crystal & space group & case & theory & surface energy σ [J/m^2] \\
\hline
Na₃F₂ & No. 166 & (0001) surface & ML-r²SCAN & 0.3 \\
TlIn2Sb3 & Cc & (011) surface & ML-r²SCAN & 0.4 \\
HgCa₄Mg₁₁Te₁₆ & No. 121 & (312) surface & ML-r²SCAN & 0.4 \\
W₃Ta₃Ga₂N₉ & No. 157 & (2-1-12) surface & ML-r²SCAN & 1.9 \\
SnGe₂Si & No. 122 & (110) surface & ML-r2SCAN+rVV10 & 1.2 \\
Al₂CoNi₄ & No. 166 & (01-18) surface & ML-r²SCAN & 2.1 \\
KGe₅Se₈ & No. 12 & (100) surface & ML-r²SCAN & 0.1 \\
Pt₄MnCuO₁₀ & No. 133 & (110) surface & ML-r2SCAN+U & 1.4 \\
Ni₂Lu₂I & No. 194 & (10-12) surface & ML-r2SCAN+rVV10 & 1.0 \\
Pt₇Zr₃ & No. 12 & (510) surface & ML-r²SCAN & 1.8 \\
Al₂₄Ga₇MnN₃₂ & No. 8 & (001) surface & ML-r²SCAN & 2.2 \\
Zn2Ge5N8 & P21/m & (001) surface & ML-r²SCAN & 1.2 \\